Surrogate-model predictions

When F on As's site next to Mg on Ga's site in zinc-blende GaAs (space group F-43m) is calculated with ML-hybrid DFT (HSE06), the binding energy of the complex (neutral defects, energy cost of separating the pair) is 2.11 eV.